Estimated by a model fitted to DFT

Q: What does surrogate r²SCAN+rVV10 give for a film of cubic YH₂ (110) on rhombohedral MgTiO₃ (011̄2) (remark: this method failed a lab check: work of separation)?
A: The work of separation is 1.7 J/m².

Task: estimate the surrogate r²SCAN+rVV10 result for Im-3m Ta(111) on R-3 ZnPdF6(0001) (remark: this method failed a lab check: work of separation).
Answer: work of separation 6.4 J/m²

Task: estimate the surrogate r²SCAN+rVV10 result for a film of hexagonal AuSn (0001) on orthorhombic YCuS₂ (001) (remark: this method failed a lab check: work of separation).
Answer: work of separation 0.6 J/m²

Task: estimate the surrogate r²SCAN+rVV10 result for Pm-3m TiRu(100) on P21/m HfTe3(001).
Answer: work of separation 2.3 J/m²